Machine-learning estimates, not calculations

P-3m1 Pr2O2S(0001) on Pnma ScAlO3(001) / ML-estimated r2SCAN+rVV10 / work per unit area to separate the interface into two free surfaces: 1.4 J/m^2
MoO2(101) (P42/mnm) on a TiGe2(010) (Fddd) substrate / ML-estimated r2SCAN+rVV10 / work per unit area to separate the interface into two free surfaces: 2 J/m^2
NbB(010) (Cmcm) on a RbDyO2(0001) (R-3m) substrate / ML-estimated r2SCAN+rVV10 (remark: this method failed a lab check: work of separation) / work per unit area to separate the interface into two free surfaces: 0.4 J/m^2
Pt(111) (Fm-3m) on an Ac2O3(0001) (P-3m1) substrate / ML-estimated r2SCAN+rVV10 (remark: this method failed a lab check: work of separation) / work per unit area to separate the interface into two free surfaces: 2 J/m^2
W5Si3(101) (I4/mcm) on a FeSe2(010) (Pnnm) substrate / ML-estimated r2SCAN+rVV10 (remark: this method failed a lab check: work of separation) / work per unit area to separate the interface into two free surfaces: 2.2 J/m^2
Rh(111) (Fm-3m) on a CaAg(010) (Cmcm) substrate / ML-estimated r2SCAN+rVV10 / work per unit area to separate the interface into two free surfaces: 2.8 J/m^2
TiH2(112) (I4/mmm) on a Cu(111) (Fm-3m) substrate / ML-estimated r2SCAN+rVV10 / work per unit area to separate the interface into two free surfaces: 2.4 J/m^2
Co2Si(001) (Pnma) on a Hf2S(0001) (P63/mmc) substrate / ML-estimated r2SCAN+rVV10 / work per unit area to separate the interface into two free surfaces: 4.4 J/m^2
Fm-3m Ni(110) on Pmn21 WTe2(001) / ML-estimated r2SCAN+rVV10 / work per unit area to separate the interface into two free surfaces: 1.7 J/m^2
Nb2C(100) (Pnma) on a Ta2Ni(101) (I4/mcm) substrate / ML-estimated r2SCAN+rVV10 / work per unit area to separate the interface into two free surfaces: 5.3 J/m^2
TaN-terminated ε-TaN-structured TaN(0001) with an Y(0001) overlayer / ML-estimated r2SCAN+rVV10 (remark: this method has passed no lab check, and failed one on pairs that react) / reversible work per unit area to separate the interface into two free surfaces: 4.2 J/m^2
FeAl3Si2(001) (Pbcn) on a Ti8C5(01-12) (R-3m) substrate / ML-estimated r2SCAN+rVV10 / work per unit area to separate the interface into two free surfaces: 3.6 J/m^2
Pt2Ge(11-21) (P-62m) on an InTe(110) (Fm-3m) substrate / ML-estimated r2SCAN+rVV10 / work per unit area to separate the interface into two free surfaces: 1.4 J/m^2
Fm-3m Li2S(110) on Fm-3m SrF2(110) / ML-estimated r2SCAN+rVV10 / work per unit area to separate the interface into two free surfaces: 0.9 J/m^2
VTc(110) (Pm-3m) on a HfS2(0001) (P-3m1) substrate / ML-estimated r2SCAN+rVV10 (remark: this method failed a lab check: work of separation) / work per unit area to separate the interface into two free surfaces: 1.8 J/m^2
Pmn21 WTe2(001) on Pnma ThS2(001) / ML-estimated r2SCAN+rVV10 (remark: this method failed a lab check: work of separation) / work per unit area to separate the interface into two free surfaces: 0.4 J/m^2
SrO(100) (Fm-3m) on a CuAlS2(110) (I-42d) substrate / ML-estimated r2SCAN+rVV10 / work per unit area to separate the interface into two free surfaces: 1 J/m^2
Nb4O5(201) (P42/nmc) on a Mo3Si(111) (Pm-3n) substrate / ML-estimated r2SCAN+rVV10 / work per unit area to separate the interface into two free surfaces: 3.1 J/m^2
PdTe2(0001) (P-3m1) on an AlAs(111)B (F-43m) substrate / ML-estimated r2SCAN+rVV10 (remark: this method failed a lab check: work of separation) / work per unit area to separate the interface into two free surfaces: 0.7 J/m^2
Sr3SiO5(101) (P4/ncc) on a BPO4(100) (I-4) substrate / ML-estimated r2SCAN+rVV10 / work per unit area to separate the interface into two free surfaces: 1.4 J/m^2
RuSi(110) with a TiAl(101) overlayer / ML-estimated r2SCAN+rVV10 (remark: this method has passed no lab check, and failed one on pairs that react) / reversible work per unit area to separate the interface into two free surfaces: 3.7 J/m^2
Li2Te(111) (Fm-3m) on a MgAl2Se4(0001) (R-3m) substrate / ML-estimated r2SCAN+rVV10 / work per unit area to separate the interface into two free surfaces: 0.2 J/m^2
P63/mmc Re(10-10) on P63/mmc MoSe2(0001) / ML-estimated r2SCAN+rVV10 (remark: this method failed a lab check: work of separation) / work per unit area to separate the interface into two free surfaces: 1.4 J/m^2
Zr(10-11) (P63/mmc) on a SbI3(10-11) (R-3) substrate / ML-estimated r2SCAN+rVV10 (remark: this method failed a lab check: work of separation) / work per unit area to separate the interface into two free surfaces: 2.7 J/m^2